| crystal | symmetry | case | functional | remark | result |
|---|---|---|---|---|---|
| KLi3In4Te8 (101) | P-4 | - | ML-r²SCAN+rVV10 | - | IP 5.28 eV |
| RhGeP | Pmn2_1 | - | ML-r²SCAN | - | electrical resistivity at 300 K 35.6 micro-ohm cm |
| BP | F-43m | Ga at an interstitial site (Ga_i) | ML-HSE | further charges may be stable | (+1/0) defect level above the top of the valence band 1.76 eV |
| a-Al2O3/crystalline IrNb interface, with 2 O/nm² at the interface | - | - | ML-r²SCAN | a learned potential made the glass | W_sep (unrelaxed) 3.20 J/m² |
| Y15Ag2Ge4Sb6 | Cmce | - | ML-r²SCAN | - | bulk modulus B 70 GPa |
| Tl(0001) on HfO2(001) (baddeleyite structure) | - | - | ML-r²SCAN+rVV10 with HSE06 band edges | - | Schottky barrier Φ_n 1.36 eV |
| Zr5GaSb3 | P63/mcm | - | ML-r²SCAN | - | estimated VBM–CBM gap 0.00 eV |
| Hf5Si3/Si(100) contact, with segregated Bi | - | - | ML-r²SCAN | - | interfacial energy γ 1.20 J/m² |
| CaTiO3/CaHf0.5Ti0.5O3 grown on BiAlO3(001) | - | - | an ML model of a dielectric-dependent hybrid + SOC | this method failed a lab check | valence-band edge of CaTiO3 above that of CaHf0.5Ti0.5O3 0.27 eV |
| GaAl2N3 (101) | Cc | - | ML-r²SCAN | - | surface energy σ 2.39 J/m² |
| V2(PO4)F | I4_1/amd | - | ML-HSE | - | ε_∞ 3.18 |
| Sr10CrFe4V5O30 | P-1 | - | ML-r²SCAN+U | - | bulk modulus B 163 GPa |
| Ag2ScInO4 | P-3m1 | N-for-O substitution (N_O) | ML-DD-RSH-CAM | further charges may be stable | (0/-1) defect level above the top of the valence band 1.53 eV |
| SrS(100)/trigonal SiO2(10-10) heterointerface | - | - | ML-r²SCAN+rVV10 with HSE06 band edges | - | valence-band edge of SrS above that of SiO2 2.43 eV |
| Mg3Fe2H14 | P4/mnc | - | ML-HSE | - | estimated VBM–CBM gap 3.67 eV |
| In0.625Al0.0625Ga0.3125P/In0.3125Al0.125Ga0.5625As0.625P0.375 grown on GaAs(001) | - | - | ML-HSE06 + SOC | this method failed a lab check | valence-band edge of In0.625Al0.0625Ga0.3125P above that of In0.3125Al0.125Ga0.5625As0.625P0.375 -0.30 eV |
| amorphous Al1O1.09As0.27 on 4H-SiC | - | - | ML-r²SCAN with hybrid band edges | a learned potential made the glass; this method failed a lab check | conduction-band edge of Al1O1.09As0.27 above that of 4H-SiC 0.62 eV |
| PdPt3S8 | R-3m | - | ML-r²SCAN+rVV10 | - | conduction-band effective mass 0.53 m₀ |
| SrNbVO6 | P2_12_12 | - | ML-r²SCAN | without LO-TO splitting | highest Γ-point phonon frequency 906 cm⁻¹ |
| CaPdP2O7 | Imma | Y-for-Ca substitution (Y_Ca), in the growth that favours it most | ML-r²SCAN with HSE06 band edges | further charges may be stable | formation energy with the Fermi level at midgap 1.22 eV |
| SrLaInTe4 (001) | P2/m | from the bulk band edges | ML-r²SCAN+rVV10 | - | IP 3.99 eV |
| HfZr2NbN | P4/mmm | pair of Zr_Nb and Nb_Zr antisite defects, charge: 0 | ML-r²SCAN | - | E_f (close antisite pair) 0.61 eV |
| NaLaGeO4 | Pnma | - | ML-HSE | - | ε_∞ 2.98 |
| SmFe3B2 | P6/mmm | - | ML-r²SCAN | - | bulk modulus B 156 GPa |